Estimated by a model fitted to DFT

## wurtzite ZnO, B-on-Zn substitution immediately neighbouring the As_Zn substitutional defect
estimated HSE06 results
complex binding energy for total charge +2: 0 eV

## α-Al2O3, tin replacing an aluminum atom paired with yttrium substituting for aluminum
surrogate HSE06 results
pair binding energy at total charge -3: 0.38 eV

## β-Ga2O3, Li_Ga-V_Ga pair
estimated HSE06 results
charge-conserving binding energy for Li_Ga(-2) + v_Ga(+1) → Li_Ga–v_Ga(-1): 1.05 eV

## wurtzite GaN, Se on N's site next to a vacancy of N
ML-HSE06 results
binding energy (positive if they attract) (between neutral defects): 1.23 eV

## wurtzite AlN, complex of Ta substituting for Al and an empty Al lattice site at nearest-neighbour separation
ML-predicted HSE06 results
fixed-charge binding energy (q = -1): 3.64 eV

## monoclinic HfO2, vacancy of Hf next to a vacancy of Hf
surrogate HSE06 results
binding energy in the neutral charge state: 1.13 eV

## sphalerite-type CdTe, nearest-neighbor pair of a C_i interstitial and substitutional P on the Te sublattice
ML-predicted HSE06 results
binding energy of the complex formed via P_Te(-1) + C_i(0) → P_Te–C_i(-1): 0.67 eV

## diamond cubic Si (Fd-3m), interstitial vanadium (V, which isn't a vacancy) next to interstitial vanadium (V, which isn't a vacancy)
ML-predicted hybrid DFT (HSE06) results
binding energy of the complex (Fermi level at the conduction band minimum, isolated defects minus complex): 1.5 eV

## beta-Si3N4 (P63/m), substitutional Ga on the N sublattice paired with a Sb atom occupying a Si site
ML-estimated HSE06 results
E_B (neutral): 2.26 eV

## tetragonal SrTiO3, nearest-neighbor pair of a Ti interstitial and Ca at a Sr site
estimated HSE06 results
neutral binding energy: 0.1 eV

## bulk hexagonal BN, chlorine on the nitrogen site next to interstitial oxygen
ML-predicted HSE06 results
pair binding energy (Cl_N(+1) + O_i(-2) → Cl_N–O_i(-1)): 4.11 eV

## InGaZnO4 (P2/m), Sc_Zn-W_In complex, an ordered alloy
estimated HSE06 results
fixed-charge binding energy for Sc_Zn(+1) + W_In(+2) → Sc_Zn–W_In(+3): -0.46 eV

## bixbyite Y2O3, 1NN complex of a vacancy left by a missing Y atom with a single Mg atom replacing Y
ML-HSE06 results
binding energy with the Fermi level at the conduction band's bottom: -0.6 eV

## 2H-WSe2 (P63/mmc), Re_W-Cr_i complex
estimated HSE06 results
binding energy when E_F lies at the valence band's top: -0.73 eV

## zinc-blende InP, N on the P sublattice and the Fe-on-In substitution on neighbouring sites
ML-HSE06 results
equilibrium binding energy at the valence band's top: 0.07 eV

## quartz-type GeO2, Mg substituting for Ge next to K at an interstitial site
surrogate HSE06 results
defect-pair binding energy for Mg_Ge(0) + K_i(+1) → Mg_Ge–K_i(+1): 1.25 eV

## monoclinic ZrO2 (P21/c), interstitial K next to interstitial vanadium (V, which isn't a vacancy)
ML-predicted hybrid DFT (HSE06) results
Eb for neutral pair from neutral constituents (> 0 is attractive): 0.85 eV

## α-quartz SiO2, N on O's site next to Sc on Si's site
ML-HSE06 results
equilibrium binding energy at mid-gap: -0.28 eV

## bixbyite In2O3, N-on-O substitution and one I atom in place of a host O atom on neighbouring sites
surrogate HSE06 results
pair binding energy (I_O(+1) + N_O(+2) → I_O–N_O(+3)): -0.26 eV

## litharge-type SnO, Sr_Sn-Zr_Sn complex
ML-predicted HSE06 results
binding energy with the Fermi level at the conduction band's bottom: -0.01 eV

## fluorite CeO2, Zn on the Ce sublattice and Sn on the Ce sublattice side by side
estimated HSE06 results
binding energy (positive if they attract) (between neutral defects): 0.54 eV

## germanium, Zn_Ge-Zn_Ge complex
estimated HSE06 results
equilibrium binding energy at the conduction band's bottom: -1.45 eV

## zircon-type HfSiO4, Lu_Si substitution paired with a Sn_Si substitution
ML-predicted HSE06 results
binding energy of the 0 complex: 0.07 eV

## wurtzite BeO (P63mc), nearest-neighbour configuration of one B atom in place of a host Be atom and a single Y atom replacing Be
ML-estimated HSE06 results
binding energy (attraction positive) for B_Be(+1) + Y_Be(+1) → B_Be–Y_Be(+2): -0.31 eV